All values below are estimates from a machine-learned model of what the named method would give, not calculations or measurements. Some random noise has been added.

If surrogate HSE06 is used for S on the Si sublattice as a nearest neighbour of the Se_Si substitutional defect in silicon (remark: all defects neutral), the resulting binding energy is about 2.0 eV.
Going by surrogate r2SCAN, the relaxed separation energy per unit area for the Cu(111)/B-ended rhenium diboride-type ReB2(0001) boundary decorated with 9.8 Cl atoms per square nanometre (remark: not checked against measurements) should be about 0.4 J/m².
The relaxed film-substrate work of separation obtained with surrogate r2SCAN+rVV10 for Sb(0001)/TaN-ended ε-TaN-type TaN(11-21) with 8.6 atoms of H per square nanometre between film and substrate (remark: this method has passed no lab check, and failed one on pairs that react) is 0.9 J/m².
The surrogate HSE06 result for the neutral binding energy (referenced to the two isolated neutral defects, positive if pairing is favoured) of a defect pair in HfZrO4 (Pc) with W at a site normally held by Hf next to the As-on-Hf substitution is 4.6 eV.
This section concerns a single Cr interstitial held at a monovacancy with one Mg substituted in its first shell in Si (Fd-3m), whose sequential binding energy (energy with which the preformed neutral cluster holds one further neutral interstitial) in surrogate HSE06 is 2.49 eV.
Note that the surrogate HSE06 neutral-state binding energy for Si occupying one Ge site in the first coordination shell of Y occupying one Ge site in Ge is 0.1 eV.
For the neutral-interstitial binding energy of the complex formed when B at an interstitial site joins a single Mg3V defect in Si (Fd-3m), surrogate HSE06 yields about 2.7 eV.
Turning to an interstitial Sc atom at the buried interface of Y (hcp)-covered Si(001) (remark: an idealized interface), the surrogate r2SCAN solute segregation energy (energy with the dopant at its preferred interface site less that with it in the semiconductor) amounts to -2.0 eV.
According to surrogate r2SCAN, the solute segregation energy (energy with the dopant at its preferred interface site less that with it in the semiconductor) for the Fe_i defect sitting between the amorphous Tm0.7Al0.3O0.91N0.39 film and the SiGe3(001) surface (remark: an idealized interface; a learned potential made the glass) equals about -2.00 eV.
